Output of a DFT surrogate:

We ran ML-r2SCAN+rVV10 on Se2I2O11 [P21/c] and found that its E_coh is 3.08 eV per atom. When ruthenium titanium phosphide (RuTi14P) [Amm2] is calculated with ML-r2SCAN, the E_coh is 4.95 eV per atom. We ran ML-r2SCAN on intermetallic Cu3ScAl2 [R-3m] and found that its E_coh is 4.16 eV per atom. When uranium palladium telluride (UPdTe) [P4/nmm] is calculated with ML-r2SCAN, the E_coh is 4.75 eV per atom. When strontium rhenium bromide (SrRe3Br10) [C2/m] is calculated with ML-r2SCAN+rVV10, the E_coh is 3.75 eV per atom. When ytterbium nickel silicide (YbNi5Si3) [C2] is calculated with ML-r2SCAN, the E_coh is 5.00 eV per atom. When niobium gallium bismuth antimonide (Nb7Ga4Bi17Sb8) [P2/m] is calculated with ML-r2SCAN, the E_coh is 3.34 eV per atom. We ran ML-r2SCAN on ruthenium silicide (Ru8Si) [R-3] and found that its E_coh is 6.13 eV per atom.